{"formula": "Ga3BSb2Te2Se", "sg": "Pmn21", "xc": "an ML model of an optimally tuned hybrid with spin-orbit coupling", "predicted energy band gap [eV]": 1.1}
{"formula": "cubic BiCo₄Cu₃O₁₂", "sg": "Im3̄", "xc": "ML-HSE06", "predicted energy band gap [eV]": 1.8}